According to ML-r2SCAN shifted to the HSE06 gap, monoclinic LuY15O24 (C2) has a long-wavelength birefringence of 0.0012. According to ML-r2SCAN+rVV10 shifted to the HSE06 gap, monoclinic Rb2CeAcSe4 (P2/m) has a long-wavelength birefringence of 0.085.